Calculated results with some random noise added

monoclinic HfO2 (P21/c), N in place of one O atom next to Ti in place of one Hf atom; approximate HSE06; energy lowering upon pairing, N_O(+2) + Ti_Hf(0) → N_O–Ti_Hf(+2) 1.13 eV